Throughout this document, values are a machine-learned model's estimates of what the named functional would produce, not calculations or measurements. Some random noise has been added.

The entry for an interstitial vanadium atom attached to a complex of one vacancy and one Bi on adjoining lattice sites in silicon records the ML-predicted hybrid DFT (HSE06) capture energy (drop in energy on adding one neutral interstitial to the neutral cluster) as about 2.8 eV.
When a magnesium-on-silicon substitution next to a manganese interstitial defect (Mg(Si)–Mnᵢ) in zinc blende Si₀.₅Ge₀.₅ (chemically ordered alloy) is treated with ML-predicted hybrid DFT (HSE06), the binding energy (positive = bound) for neutral defects is about 1.69 eV.
The ML-predicted hybrid DFT (HSE06) functional places the total association energy (energy released when the vacancy and all dopants come together, all species neutral) for a vacancy whose nearest neighbours include one Ga and three N in diamond-cubic Ge (Fd-3m) at about 5.8 eV.
Next is the B vacancy adjacent to a substitutional Cr impurity at the B site in hexagonal BN, where ML-predicted hybrid DFT (HSE06) puts the complex binding energy for neutral defects (isolated defects minus complex) at 3.7 eV.
